Estimates, from a fitted model

# ML-estimated highest Γ-point phonon frequency [meV]
Fe1.6Ti0.4O3 89.6
Li3CrF4 (P212121, #19) 62.4
V2SnO6 97.9
Co12Ge17(Sc4O29)2 (P-4, #81) 104
Ba3Gd4S9 40.0
Sr0.91Eu0.09B6 (Pm-3m) 156
Se0.9S0.1 45.4
SnGa7 (Fd-3m) 23.2
Y1.17Eu0.001V0.829O4 110
TmSnAg2 19.1
RbTa(SiO3)3 145
mercury(I) oxide 55.1
Nd3AsO7 98.9
Ga2SnTe4 27.5
silver hexafluoroarsenate 86.8
K2CuP 45.0
Ta0.4Ru1.6C0.92 81.6
SrTbSi2 42.4
Na2Ni2Pd 37.7
La2NiFeO6 78.5
Zr3P 44.8
Bi0.1Sb1.9Te3 20.1
PrFe3B4O12 161
SrEu2O4 65.8